formula & space group & theory & result \\
\hline
Co3MnS4 & P-43m & ML-r2SCAN+U and HSE06 & maximum longitudinal piezoelectric stress coefficient 0.28 C/m2 \\
Cs$_{4}$Mn$_{24}$Al$_{7}$InNi$_{28}$ & Im$\bar{3}$m, #229 & ML-r²SCAN & 400–700 nm absorption cross section per volume of a sphere in water in the small-particle limit 17.8 μm²/μm³ \\
Ba$_{2}$La$_{2}$MnGa$_{6}$Mo & P$\bar{1}$, #2 & ML-r²SCAN & R at λ = 650 nm 53.6 % \\
Fe$_{4}$Pt$_{2}$SBr$_{14}$ & P$\bar{1}$, #2 & ML-r2SCAN+U+rVV10 & Curie–Weiss θ -135 K \\
BaAg(SeO$_{4}$)$_{2}$ & P$\bar{1}$, #2 & ML-r²SCAN & universal anisotropy index A^U 1.40 \\
BaSrIn$_{4}$Pd$_{8}$Au$_{2}$ & R$\bar{3}$m, #166 & ML-r²SCAN & universal anisotropy index A^U 1.49 \\
Al$_{3}$Zn$_{3}$CrPd & Cmcm, #63 & ML-r²SCAN & ε$_{2}$^inter(5 eV) 7.76 \\
Nb$_{3}$WTe$_{6}$Se$_{2}$ & Imm2, #44 & ML-vdW-DF3-opt2 & total magnetic moment per atom 0.001 Bohr magnetons per atom \\